Estimates for ideal, clean interfaces

[ML-r2SCAN+rVV10] cubic ZrO2 (111)/orthorhombic LaOS (201) stack: work of separation W_sep = 1 J m⁻²
[ML-r2SCAN+rVV10] antifluorite Na2Te (110)/tetragonal Cu2ZnGeS4 (110) stack: work of separation W_sep = 0.7 J m⁻²
[ML-r2SCAN+rVV10] NaCl-type TbAs (100)/monoclinic Gd3BiO3 (20-1) stack (remark: this method failed a lab check: work of separation): work of separation W_sep = 1 J m⁻²
[ML-r2SCAN+rVV10] cubic AuZn (111)/body-centered cubic Nb (100) stack: work of separation W_sep = 3.6 J m⁻²
[ML-r2SCAN+rVV10] 1T-PtTe2 (0001)/β-Co (111) stack: work of separation W_sep = 1.8 J m⁻²
[ML-r2SCAN+rVV10] film of CoAl (110) on Ni2Si (100) (remark: this method has passed no lab check, and failed one on pairs that react): work of separation W_sep = 3.8 J m⁻²
[ML-r2SCAN+rVV10] hexagonal MnAs (10-10)/hexagonal ZnO (11-20) stack (remark: this method failed a lab check: work of separation): work of separation W_sep = 1 J m⁻²
[ML-r2SCAN+rVV10] P6/mmm LaCu2(0001) on I4/mmm Bi2O2Te(101) (remark: this method failed a lab check: work of separation): work of separation W_sep = 1.9 J m⁻²